Machine-learning estimates, not calculations

ML-predicted r2SCAN+rVV10 run on cubic ZrB₁₂(100)/C49 ZrSi₂(001) stack finished: work of separation = 2.8 J m-2
ML-predicted r2SCAN+rVV10 run on fcc Al(100)/rhombohedral RbSmS₂(10-11) stack (remark: this method failed a lab check: work of separation) finished: work of separation = 0.6 J m-2
ML-predicted r2SCAN+rVV10 run on Fm-3m Co2FeAl(110) on P4/mmm CoPt(100) finished: work of separation = 4 J m-2
ML-predicted r2SCAN+rVV10 run on trigonal Pr₂O₂Se(0001)/orthorhombic Ba₂ZnBi₂(110) stack finished: work of separation = 0.5 J m-2